Estimated by a model fitted to DFT

| Compound | Functional | Remark | Work of separation [J/m²] |
|---|---|---|---|
| Bi(01-12) on ScS(100) | ML-predicted r2SCAN+rVV10 | - | 0.76 |
| YGe(010) on hexagonal Co(0001) | ML-predicted r2SCAN+rVV10 | - | 3.22 |
| Fm-3m VN(100) on Fd-3m MgSc2S4(100) | ML-predicted r2SCAN+rVV10 | this method failed a lab check: work of separation | 0.74 |
| YZn(111) on Hf<sub>3</sub>Si<sub>2</sub>(100) | ML-predicted r2SCAN+rVV10 | - | 3.03 |
| Ta(110) on MoO<sub>3</sub>(100) | ML-predicted r2SCAN+rVV10 | this method failed a lab check: work of separation | 3.9 |
| Bi<sub>2</sub>TeO<sub>6</sub>(010) on TiO<sub>2</sub>(112) (I4<sub>1</sub>/amd) | ML-predicted r2SCAN+rVV10 | - | 1.48 |
| Fm-3m DyH2(111) on P6/mmm ScB2(0001) | ML-predicted r2SCAN+rVV10 | - | 3.18 |
| ZnV<sub>2</sub>O<sub>6</sub>(10-1) on GeS(100) | ML-predicted r2SCAN+rVV10 | - | 0.5 |
| P4/mmm FePt(001) on Pnma Co2Si(001) | ML-predicted r2SCAN+rVV10 | - | 4.21 |
| Al(110) on KPrO<sub>2</sub>(0001) | ML-predicted r2SCAN+rVV10 | this method failed a lab check: work of separation | 0.38 |
| TbAs(100) on V<sub>2</sub>AlC(0001) | ML-predicted r2SCAN+rVV10 | - | 2.75 |
| HfSi(210) on trigonal GeO<sub>2</sub>(10-11) | ML-predicted r2SCAN+rVV10 | this method failed a lab check: work of separation | 1.83 |
| TlF(100) on LaBO<sub>3</sub>(100) | ML-predicted r2SCAN+rVV10 | - | 0.38 |
| TiSi<sub>2</sub>(001) (Fddd) on WS<sub>2</sub>(0001) | ML-predicted r2SCAN+rVV10 | this method failed a lab check: work of separation | 0.59 |
| Fm-3m Co(100) on Fm-3m CoSi2(110) | ML-predicted r2SCAN+rVV10 | - | 4.53 |
| ZrRh<sub>3</sub>(100) on InN(10-10) | ML-predicted r2SCAN+rVV10 | this method failed a lab check: work of separation | 2.96 |
| Pm-3m ZrRh3(110) on Pnma SrH2(100) | ML-predicted r2SCAN+rVV10 | this method failed a lab check: work of separation | 2.29 |
| I4/mmm Pt2Si(112) on P63/mmc Zn(0001) | ML-predicted r2SCAN+rVV10 | - | 2.15 |
| R-3m Y2C(0001) on Cmcm ScGe(010) | ML-predicted r2SCAN+rVV10 | - | 1.64 |
| MoC(11-20) on Ni<sub>3</sub>S<sub>2</sub>(10-11) | ML-predicted r2SCAN+rVV10 | - | 2.74 |
| Pm-3m ScPt(111) on I4/mmm OsAl2(101) | ML-predicted r2SCAN+rVV10 | this method failed a lab check: work of separation | 3.58 |
| CoSi<sub>2</sub>(110) on Pd<sub>7</sub>Se<sub>2</sub>(10-1) | ML-predicted r2SCAN+rVV10 | - | 3.19 |
| W(110) on C(111) (diamond structure) | ML-predicted r2SCAN+rVV10 | this method failed its lab check | 2.97 |
| TaSi<sub>2</sub>(0001) on La<sub>2</sub>BiO<sub>2</sub>(101) | ML-predicted r2SCAN+rVV10 | - | 1.72 |
| hexagonal BN(0001) on Zr<sub>3</sub>GeO<sub>8</sub>(001) | ML-predicted r2SCAN+rVV10 | - | 0.39 |
| ZrSi<sub>2</sub>(010) on FeNi<sub>3</sub>(110) | ML-predicted r2SCAN+rVV10 | - | 5.23 |
| cubic CdS(100) on CaHBr(001) | ML-predicted r2SCAN+rVV10 | - | 0.21 |
| CuPd(110)–Ti-terminated Mn5Si3-type Ti<sub>5</sub>Si<sub>3</sub>(10−11) interface | ML-predicted r2SCAN+rVV10 | this method has passed no lab check, and failed one on pairs that react | 4.06 |
| Al(001)–fluorite-type CeO<sub>2</sub>(111) interface | ML-predicted r2SCAN+rVV10 | this method failed a lab check: a work of adhesion's change between two substrates | 1.82 |
| KCuO<sub>2</sub>(010) on BaS<sub>3</sub>(100) | ML-predicted r2SCAN+rVV10 | - | 0.22 |
| HfN(100) on Y<sub>2</sub>Ge<sub>2</sub>O<sub>7</sub>(001) | ML-predicted r2SCAN+rVV10 | this method failed a lab check: work of separation | 1.98 |
| P63/mmc InGaO3(0001) on Pnma AlO2H(100) | ML-predicted r2SCAN+rVV10 | - | 0.66 |